Estimates from a network trained on simulations (not calculations)

Calculations on Li6BaO4 (space group P42/nmc) with ML-r²SCAN yield an electron DOS effective mass of 1.52 m₀.
With ML-r²SCAN, we obtain for lead chlorapatite (Pb5(PO4)3Cl) an electron DOS effective mass of 1.04 m₀.